Machine-learning estimates for real and hypothetical materials (not simulated directly):

Q: What does ML-r2SCAN meta-GGA give for RuPS (No. 14) (T = 300 K)?
A: The phonon thermal conductivity of the isotopically pure crystal is 41 W/m·K.

Q: What does ML-r2SCAN meta-GGA give for Mg15CaSi8 (No. 160) (T = 300 K)?
A: The phonon thermal conductivity of the isotopically pure crystal is 2.74 W/m·K.

Task: estimate the ML-r²SCAN+rVV10 result for AgSbS2 (No. 43) (temperature: 300).
Answer: average lattice thermal conductivity κL at 300 K without isotope scattering (Boltzmann transport equation, r2SCAN) 0.59 W/m·K

Q: What does ML-r2SCAN meta-GGA give for La2Zr15B3N25 (P-1) (at 300 K)?
A: The phonon thermal conductivity of the isotopically pure crystal is 3.22 W/m·K.

Q: What does ML-r2SCAN meta-GGA give for Ga2Ca2O5 (No. 46)?
A: The average lattice thermal conductivity κL at 300 K without isotope scattering (Boltzmann transport equation, r2SCAN) is 4.0 W/m·K.

Task: estimate the ML-r2SCAN meta-GGA result for Ag3CdBeK3S5 (No. 122) (T = 300 K).
Answer: phonon thermal conductivity of the isotopically pure crystal 0.56 W/m·K

Task: estimate the ML-r2SCAN meta-GGA result for Cs2Si2O3Po2 (P-43m) (temperature: 300).
Answer: average lattice thermal conductivity κL at 300 K without isotope scattering (Boltzmann transport equation, r2SCAN) 0.49 W/m·K

Task: estimate the ML-r²SCAN+rVV10 result for BaBeI4 (I41/a).
Answer: average lattice thermal conductivity κL at 300 K without isotope scattering (Boltzmann transport equation, r2SCAN) 0.62 W/m·K

Q: What does ML-r2SCAN meta-GGA give for YBiO3 (R3c) (at 300 K)?
A: The phonon thermal conductivity of the isotopically pure crystal is 3.4 W/m·K.

Q: What does ML-r2SCAN meta-GGA give for Cu2ZnSiSeS3 (Cm)?
A: The average lattice thermal conductivity κL at 300 K without isotope scattering (Boltzmann transport equation, r2SCAN) is 6.8 W/m·K.

Task: estimate the ML-r2SCAN meta-GGA result for Cr4AgBi3Se2O15 (C2/c) (at 300 K).
Answer: phonon thermal conductivity of the isotopically pure crystal 1.15 W/m·K

Q: What does ML-r2SCAN meta-GGA give for HfOS (No. 5)?
A: The average lattice thermal conductivity κL at 300 K without isotope scattering (Boltzmann transport equation, r2SCAN) is 8.9 W/m·K.